compound  symmetry  system  functional  remark  result
InGa4Sn2  C2/c, No. 15  -  ML-r2SCAN  -  formation energy 0.09 eV atom⁻¹
Na2AuSb  Cmcm, No. 63  Sr-for-Na substitution, under the most favorable growth conditions for the defect  ML-r2SCAN+rVV10 with HSE06 band edges  further charges may be stable  formation energy with the Fermi level at midgap 0.26 eV
orthorhombic InGaN2(100) [wurtzite (11-20)]/cubic Cu3NbS4(110)  -  -  ML-r2SCAN+rVV10  this method failed a lab check  work of interfacial separation 1.06 J/m^2
Cs6Ba3Sr4Ca3F28  P1, No. 1  -  ML-r2SCAN, quasi-harmonic to first order  -  average linear CTE at 300 K (r2SCAN) 21.7 ppm/°C
Ni2Cu3Al3  P-1  (001) surface  ML-r2SCAN  -  E_vac − EF 4.67 eV
Ba6Mn2I6O7  P63/mmc  -  ML-r2SCAN  without LO-TO splitting  ω_max(Γ) 722 1/cm
junction between β-(AlxIn1−x)2O3 (x = 0.75) and β-(AlxGa1−x)2O3 (x = 0.625) on a (001) β-Ga2O3 substrate  -  -  an ML model of a dielectric-dependent hybrid with spin–orbit coupling  this method failed a lab check  Ev(first layer) - Ev(second layer) -0.06 eV
junction between GaAs and InxAl1−xAs (x = 0.5625) on a (110) InP substrate  -  -  ML-HSE06 with spin–orbit coupling  this method failed a lab check  Ev(first layer) - Ev(second layer) 0.35 eV
IrSbTe  P2_13, No. 198  I-for-Te substitution  ML-DD-RSH-CAM  further charges may be stable  trap level Et − Ev (+1/0) 1.16 eV
83ZnO–17In2O3 glass (mol%)  -  -  ML-r2SCAN+rVV10  a learned potential made the glass  E 96 GPa
Be2WMoN4  Pmn2_1, No. 31  -  ML-HSE06  -  estimated VBM–CBM gap 1.56 eV
ZnAlAsSe  R3m  -  ML-r2SCAN  -  effective mass (holes) 0.54 m₀
non-crystalline In36Ir27Cu17Ta20  -  -  ML-r2SCAN  a learned potential made the glass  formation energy E_f -0.04 eV atom⁻¹
junction between InxGa1−xP (x = 0.8125) and ZnSe1−xTex (x = 0.8125) on a (001) InP substrate  -  -  ML-HSE06 with spin–orbit coupling  this method failed a lab check  Ev(first layer) - Ev(second layer) -0.35 eV
HfO2 with a crystalline W3Sn overlayer  -  -  ML-r2SCAN  a learned potential made the glass; this method failed a lab check  effective workfunction Φ_eff 4.14 eV
51SiO2–44SnO2–5MgO glass (mol%)  -  -  ML-r2SCAN  a learned potential made the glass  static relative permittivity 7.9
LaIrSi3  I4mm, No. 107  (1 1 2) surface plane  ML-r2SCAN  -  specific surface energy 1.37 J/m^2
In21O24N5  P312, No. 149  -  ML-r2SCAN, quasi-harmonic to first order  -  average linear CTE at 300 K (r2SCAN) 5.8 ppm/°C
CuAu(101)/Ca-terminated CaZrO3(010) (orthorhombic perovskite structure)  -  -  ML-r2SCAN+rVV10 with HSE06 band edges  -  Schottky barrier Φn 2.45 eV
Au(111)/C-terminated Ti3AlC(001) (antiperovskite structure)  -  -  ML-r2SCAN+rVV10  this method failed a lab check  work of separation (WoS) 2.86 J/m^2
Al26Se74 glass  -  -  ML-r2SCAN+rVV10  a learned potential made the glass  density 3.96 g/cm³
amorphous Sb18In7Te75  -  -  ML-r2SCAN+rVV10  a learned potential made the glass  density 5.85 g/cm³
junction between KxAg1−xNbO3 (x = 0.5) and PbZrxTi1−xO3 (x = 0.5) on a (001) PbZr0.5Ti0.5O3 substrate  -  -  an ML model of a dielectric-dependent hybrid with spin–orbit coupling  this method failed a lab check  Ev(first layer) - Ev(second layer) -0.53 eV
AgScS2  Pna2_1, No. 33  Ni-for-Sc substitution  ML-HSE06  further charges may be stable  trap level Et − Ev (0/-1) 0.49 eV
Si49Ge12Tl6S33 glass  -  -  ML-HSE06  a learned potential made the glass  estimated Eg (without band tails) 2.02 eV
70.1TiO2–16.9Nb2O5–13Al2O3 glass (mol%)  -  -  ML-r2SCAN+rVV10  a learned potential made the glass  formation energy E_f -3.15 eV atom⁻¹
monolayer ZrS2 on a ZrSiS electrode  -  -  ML-r2SCAN+rVV10  -  Wad (unrelaxed) 0.27 J/m^2
BaAg4Hf4  P4_2/nmc, No. 137  (0 0 1) surface plane  ML-r2SCAN  -  E_vac − EF 1.91 eV
Pnma TiSi(210) on P63/mmc MoTe2(0001)  -  -  ML-r2SCAN+rVV10 with HSE06 band edges  this method failed a lab check  Schottky barrier Φn 0.31 eV
SrCa3Sc8O16  P-4m2, No. 115  (0 0 1) surface plane  ML-r2SCAN  -  specific surface energy 1.19 J/m^2
two-layer AgB(SH)4 slab  -  -  ML-r2SCAN+rVV10  this method failed a lab check  interlayer separation energy 0.341 J/m^2
Mn6Co3CuGe2  P6_3mc, No. 186  -  ML-r2SCAN  -  formation energy -0.14 eV atom⁻¹